Machine-learning estimates, not calculations

## wurtzite gallium nitride (No. 186), S-W pair (SN–WGa)
surrogate HSE06 results
remark: shallow levels aren't counted
(+/0) charge transition level above the VBM: 3.12 eV

## 4H-silicon carbide (No. 186), I-O pair (I_C–O_i)
ML-estimated HSE06 results
remark: shallow levels aren't counted
(3+/+) charge transition level above the VBM: 0.82 eV

## HfSiO4 (hafnium silicate) (No. 141), Ge-vacancy pair (GeHf–VSi)
estimated HSE06 results
remark: shallow levels aren't counted
(0/-) charge transition level above the VBM: 2.26 eV

## zinc-blende gallium arsenide, Ge-H pair (Ge_Ga–H_i)
ML-estimated HSE06 results
remark: shallow levels aren't counted
(2+/0) charge transition level above the VBM: 0.37 eV

## silicon-I, Pd-Sn pair (PdSi–SnSi)
surrogate HSE06 results
remark: shallow levels aren't counted
(0/-) charge transition level above the VBM: 0.97 eV

## quartz (silica) (No. 154), Cu-O pair (Cu_Si–O_i)
ML-estimated HSE06 results
remark: shallow levels aren't counted
(2-/3-) charge transition level above the VBM: 5.76 eV

## beta-silicon nitride, Fe-K pair (Fe_Si–K_i)
estimated HSE06 results
remark: shallow levels aren't counted
(0/-) charge transition level above the VBM: 3.08 eV

## BN (F-43m), Mg on B's site next to Mo on B's site
ML-estimated HSE06 results
remark: shallow levels aren't counted
(-/2-) charge transition level above the VBM: 5.66 eV

## InGaZnO4 (IGZO) (No. 10), Re-Zr pair (ReZn–ZrZn), an ordered alloy
surrogate HSE06 results
remark: shallow levels aren't counted
(5+/4+) charge transition level above the VBM: 1.2 eV

## wurtzite aluminum nitride (No. 186), Mn-Na pair (Mn_Al–Na_i)
ML-HSE06 results
remark: shallow levels aren't counted
(2+/+) charge transition level above the VBM: 0.73 eV

## anatase TiO2 (I41/amd), In on Ti's site next to Y on Ti's site
ML-estimated HSE06 results
remark: shallow levels aren't counted
(0/2-) charge transition level above the VBM: 1.15 eV

## monoclinic zirconia, Al-Cr pair (Al_Zr–Cr_i)
ML-predicted HSE06 results
remark: shallow levels aren't counted
(0/-) charge transition level above the VBM: 4.29 eV

## c-indium oxide, N-S pair (NO–SO)
ML-predicted HSE06 results
remark: shallow levels aren't counted
(3+/+) charge transition level above the VBM: 1.49 eV

## zircon (ZrSiO4), F-In pair (FO–InZr)
ML-estimated HSE06 results
remark: shallow levels aren't counted
(+/0) charge transition level above the VBM: 0.14 eV

## C (carbon) (No. 227), H-N pair (H_i–N_i)
estimated HSE06 results
remark: shallow levels aren't counted
(0/-) charge transition level above the VBM: 4.67 eV

## 2H-tungsten diselenide (No. 194), B-In pair (BW–InW)
estimated HSE06 results
remark: shallow levels aren't counted
(0/-) charge transition level above the VBM: 0.34 eV